Neural-network predictions for real and hypothetical materials.

ML-r2SCAN+rVV10 run on Ar(100) on top of KAgO(110), lattice match 2 finished: d_min (film–substrate) = 3.4 Å
ML-r2SCAN+rVV10 run on Pt(111) on top of K3Sb(0001), lattice match 4 finished: d_min (film–substrate) = 2.6 Å
ML-r2SCAN+rVV10 run on TaB2(10-11) on top of CaTi2O4(001) finished: d_min (film–substrate) = 2.2 Å
ML-r2SCAN+rVV10 run on Fm-3m Cu(111) on Fm-3m Cu(110), fit 2 finished: d_min (film–substrate) = 2.4 Å
ML-r2SCAN+rVV10 run on cubic ZnS(100) on top of TaSi2(10-10) finished: d_min (film–substrate) = 2.3 Å
ML-r2SCAN+rVV10 run on MnAs(10-10) on top of SrPd5(10-10) finished: d_min (film–substrate) = 2.4 Å
ML-r2SCAN+rVV10 run on TeO3(0001) on top of SrCaSi(001) finished: d_min (film–substrate) = 2.0 Å
ML-r2SCAN+rVV10 run on Ni3S2(10-11) on top of AlInAs2(001) [zincblende (100)] finished: d_min (film–substrate) = 2.3 Å
ML-r2SCAN+rVV10 run on TaB2(10-11) on top of BPO4(100) finished: d_min (film–substrate) = 2.1 Å
ML-r2SCAN+rVV10 run on P63/mmc WB2(0001) on Cmc21 MoP2(010) finished: d_min (film–substrate) = 2.3 Å
ML-r2SCAN+rVV10 run on Li2S(111) on top of zinc-blende BN(110) finished: d_min (film–substrate) = 2.3 Å
ML-r2SCAN+rVV10 run on NbTe4(100) on top of BaMgF4(010) finished: d_min (film–substrate) = 3.2 Å